# Learned estimates of DFT results for possibly hypothetical materials (not first-principles results)

| Crystal | Space group | Theory | Average linear thermal expansivity at room temperature [ppm/°C] |
|---|---|---|---|
| Ca2NbReSb3 | P42mc | ML-DFT (r2SCAN) | 11.6 |